Machine-learning estimates, not calculations

film of trigonal Er2O2Se(0001) on hexagonal ScAl3C3(0001) by estimated r2SCAN+rVV10 → work of separation 1.53 J/m²
film of tetragonal MnIr(110) on cubic TiRu(111) by estimated r2SCAN+rVV10 → work of separation 4.56 J/m²
Sb(0001) on ScN(001) (rock salt structure) by estimated r2SCAN+rVV10 (remark: this method failed its lab check) → work of separation 0.53 J/m²
film of half-Heusler HoNiSb(110) on rutile-type CoF2(100) by estimated r2SCAN+rVV10 → work of separation 1.54 J/m²